Estimates from a network trained on simulations for possibly hypothetical materials (not calculations).

| Crystal | Functional | Remark | Electron Schottky barrier [eV] |
|---|---|---|---|
| Fe(110) contact on Cu2HgGeS4(001) | ML-r2SCAN+rVV10 with HSE06 band edges | this method failed a lab check | 0.48 |
| NiSi2(111) contact on InN(10-10) | ML-r2SCAN+rVV10 with HSE06 band edges | this method failed a lab check | -0.83 |
| hexagonal NbN(10-12) contact on LiBr(100) | ML-r2SCAN+rVV10 with HSE06 band edges | this method failed a lab check | 2.04 |
| I4/mcm TiSb2(112) on R-3m NaHoS2(10-14) | ML-r2SCAN+rVV10 with HSE06 band edges | this method failed a lab check; 4f levels left out | 0.98 |